Estimates from a network trained on simulations for known or invented materials (not simulated directly):

[ML-DFT (r2SCAN)] amorphous Al2O3 with a TaIr overlayer (remark: a learned potential made the glass): unrelaxed interfacial separation energy per unit area = 2.83 J/m^2
[ML-DFT (r2SCAN)] melt-quenched amorphous Si0.58Hf0.27Pb0.15O1.85 (remark: a learned potential made the glass): static relative permittivity = 8.6